{"formula": "Mo₂O₃S", "sg": "P6̄m2", "xc": "ML-r2SCAN and r2SCAN+rVV10", "static dielectric constant": 12}
{"formula": "NbVTe₂Br₆O₂F₈", "sg": "Cm", "xc": "ML-r2SCAN+rVV10", "ΔHf [eV per atom]": -2.0}